Estimated by a model fitted to DFT

## monoclinic HfO2 (P21/c), La on Hf's site next to Se on O's site
surrogate HSE06 hybrid DFT results
binding energy (positive if they attract) (La_Hf(-1) + Se_O(+6) → La_Hf–Se_O(+5)): 1.75 eV

## monoclinic ZrO2 (P21/c), Li on Zr's site next to a vacancy of Zr
ML-HSE06 hybrid DFT results
binding energy (positive if they attract) (Li_Zr(0) + v_Zr(0) → Li_Zr–v_Zr(0)): 1.26 eV

## wurtzite GaN (P6<sub>3</sub>mc), In–W complex (In<sub>Ga</sub>–W<sub>Ga</sub>)
ML-HSE06 hybrid DFT results
binding energy (positive if they attract) (In_Ga(0) + W_Ga(+2) → In_Ga–W_Ga(+2)): 0.05 eV

## α-quartz SiO2 (P3221), Nb on Si's site next to a vacancy of O
ML-estimated HSE06 hybrid DFT results
binding energy (positive if they attract) (between neutral defects): 1.08 eV